These calculated values have been blurred a little, so none is exact

approximate hybrid DFT (HSE06) predicts that the complex formed by C substituting for Si and a Si vacancy defect (CSi–VSi) in beta-trisilicon tetranitride (remark: the host may rearrange around C_Si–v_Si(-1); the host may rearrange around C_Si–v_Si(-2); C_Si–v_Si can rearrange into a lower defect) has a transition level ε(1-/2-) measured down from the CBM of 3.63 eV.

approximate hybrid DFT (HSE06) gives the complex formed by Hf substituting for Ga and Li substituting for Ga (HfGa–LiGa) in monoclinic gallium sesquioxide a transition level ε(1+/0) measured down from the CBM of 2.94 eV.

approximate hybrid DFT (HSE06) predicts that the complex formed by Li substituting for Al and S substituting for N (LiAl–SN) in AlN (aluminium nitride) has a transition level ε(1+/0) measured down from the CBM of 4.59 eV.

approximate hybrid DFT (HSE06) gives the complex formed by Al substituting for Hf and W substituting for Hf (AlHf–WHf) in HfZrO4 (hafnium zirconate) in Pc, #7 (an ordered alloy) a transition level ε(1+/0) measured down from the CBM of 2.69 eV.

approximate hybrid DFT (HSE06) predicts that C on O's site next to a vacancy of O in alpha-Al2O3 in R-3c (remark: the host may rearrange around C_O–v_O(-2); the host may rearrange around C_O–v_O(-3); a lower state of C_O–v_O(-3) may be missing) has a transition level ε(2-/3-) measured down from the CBM of -0.11 eV.